Surrogate-model predictions for known or invented materials.

When I in Cu at 400 K is calculated with ML-r2SCAN meta-GGA, the grain-boundary segregation free energy ΔG_seg is -1.32 eV.

When platinum containing dissolved lanthanum at 450 kelvin is calculated with ML-r2SCAN meta-GGA, the grain-boundary segregation free energy ΔG_seg is -1.42 eV.

We ran ML-r2SCAN meta-GGA on platinum containing dissolved bismuth at 400 kelvin and found that its grain-boundary segregation free energy ΔG_seg is -0.76 eV.

When iridium containing dissolved chromium at 850 kelvin is calculated with ML-r2SCAN meta-GGA, the grain-boundary segregation free energy ΔG_seg is -0.10 eV.

When Co in Pd at 400 K is calculated with ML-r2SCAN meta-GGA, the grain-boundary segregation free energy ΔG_seg is -0.17 eV.

We ran ML-r2SCAN meta-GGA on titanium containing dissolved rhodium at 650 kelvin and found that its grain-boundary segregation free energy ΔG_seg is -0.51 eV.

We ran ML-r2SCAN meta-GGA on tungsten containing dissolved tin at 400 kelvin and found that its grain-boundary segregation free energy ΔG_seg is -1.54 eV.

We ran ML-r2SCAN meta-GGA on In in Al at 500 K and found that its grain-boundary segregation free energy ΔG_seg is -0.51 eV.

We ran ML-r2SCAN meta-GGA on aluminum containing dissolved tin at 450 kelvin and found that its grain-boundary segregation free energy ΔG_seg is -0.67 eV.

We ran ML-r2SCAN meta-GGA on aluminum containing dissolved gallium at 400 kelvin and found that its grain-boundary segregation free energy ΔG_seg is -0.24 eV.

We ran ML-r2SCAN meta-GGA on ruthenium containing dissolved rhodium at 400 kelvin and found that its grain-boundary segregation free energy ΔG_seg is -0.20 eV.

We ran ML-r2SCAN meta-GGA on cobalt containing dissolved bismuth at 500 kelvin and found that its grain-boundary segregation free energy ΔG_seg is -1.07 eV.

We ran ML-r2SCAN meta-GGA on copper containing dissolved thallium at 400 kelvin and found that its grain-boundary segregation free energy ΔG_seg is -0.77 eV.

When cobalt containing dissolved calcium at 700 kelvin is calculated with ML-r2SCAN meta-GGA, the grain-boundary segregation free energy ΔG_seg is -1.48 eV.

We ran ML-r2SCAN meta-GGA on O in Cu at 700 K and found that its grain-boundary segregation free energy ΔG_seg is -0.82 eV.

We ran ML-r2SCAN meta-GGA on B in Mo at 400 K and found that its grain-boundary segregation free energy ΔG_seg is -2.96 eV.

We ran ML-r2SCAN meta-GGA on Sr in Pd at 700 K and found that its grain-boundary segregation free energy ΔG_seg is -1.03 eV.

We ran ML-r2SCAN meta-GGA on molybdenum containing dissolved tin at 500 kelvin and found that its grain-boundary segregation free energy ΔG_seg is -0.94 eV.

When silver containing dissolved mercury at 400 kelvin is calculated with ML-r2SCAN meta-GGA, the grain-boundary segregation free energy ΔG_seg is -0.15 eV.

When cobalt containing dissolved chlorine at 800 kelvin is calculated with ML-r2SCAN meta-GGA, the grain-boundary segregation free energy ΔG_seg is -1.22 eV.

When ruthenium containing dissolved zinc at 900 kelvin is calculated with ML-r2SCAN meta-GGA, the grain-boundary segregation free energy ΔG_seg is -0.46 eV.

When tantalum containing dissolved chromium at 600 kelvin is calculated with ML-r2SCAN meta-GGA, the grain-boundary segregation free energy ΔG_seg is -0.62 eV.

When copper containing dissolved sulfur at 750 kelvin is calculated with ML-r2SCAN meta-GGA, the grain-boundary segregation free energy ΔG_seg is -0.95 eV.

When gold containing dissolved sodium at 600 kelvin is calculated with ML-r2SCAN meta-GGA, the grain-boundary segregation free energy ΔG_seg is -0.24 eV.

When copper containing dissolved germanium at 700 kelvin is calculated with ML-r2SCAN meta-GGA, the grain-boundary segregation free energy ΔG_seg is -0.38 eV.

When gold containing dissolved osmium at 500 kelvin is calculated with ML-r2SCAN meta-GGA, the grain-boundary segregation free energy ΔG_seg is -0.10 eV.

When copper containing dissolved gold at 500 kelvin is calculated with ML-r2SCAN meta-GGA, the grain-boundary segregation free energy ΔG_seg is -0.33 eV.

We ran ML-r2SCAN meta-GGA on silver containing dissolved indium at 500 kelvin and found that its grain-boundary segregation free energy ΔG_seg is -0.13 eV.

We ran ML-r2SCAN meta-GGA on aluminum containing dissolved lanthanum at 500 kelvin and found that its grain-boundary segregation free energy ΔG_seg is -1.82 eV.

When copper containing dissolved technetium at 700 kelvin is calculated with ML-r2SCAN meta-GGA, the grain-boundary segregation free energy ΔG_seg is -0.30 eV.

When platinum containing dissolved lithium at 400 kelvin is calculated with ML-r2SCAN meta-GGA, the grain-boundary segregation free energy ΔG_seg is -0.02 eV.